Calculated results with some random noise added

According to approximate HSE06, substitutional P on the Si site as a nearest neighbour of a single Si vacancy in 4H-SiC (remark: P_Si–v_Si can rearrange into a lower defect; v_Si can rearrange into a lower defect) has a binding energy of the neutral pair of 2.73 eV.
At the approximate HSE06 level, Ti on Hf's site next to a vacancy of O in HfO2 in Pca21 shows a transition level above valence band (+1/-1) of 4.12 eV.
According to approximate HSE06, a nearest-neighbor pair of a V_N vacancy and O on the N site in wurtzite AlN has a thermodynamic +1/0 level above the valence band of 3.21 eV.
According to approximate HSE06, a complex of substitutional scandium on the magnesium sublattice and a vacancy on the magnesium site in rock-salt MgO has a +2/+1 level below the conduction band minimum of 6.38 eV.
At the approximate HSE06 level, Ga on Si's site next to N on O's site in α-quartz SiO2 shows a binding energy (positive if they attract) (Fermi level at mid-gap) of -0.04 eV.
At the approximate HSE06 level, Ca on Al's site next to Zr on Al's site in α-Al2O3 shows a thermodynamic 0/-1 level above the valence band of 6.52 eV.
At the approximate r2SCAN level, Ni on interstitial sites, q = 0 in bulk hexagonal BN shows an activation energy for migration (within the (0 0 1) plane) of 0.11 eV.
According to approximate HSE06, a single Ca atom replacing Ga in the first coordination shell of an empty Ga lattice site in beta-Ga2O3 in C2/m (remark: Ca_Ga–v_Ga(-3) may not be converged; Ca_Ga–v_Ga can rearrange into a lower defect; the host may rearrange around v_Ga(-2); v_Ga can rearrange into a lower defect) has a stabilization energy of the pair in Ca_Ga(-1) + v_Ga(-2) → Ca_Ga–v_Ga(-3) of -0.35 eV.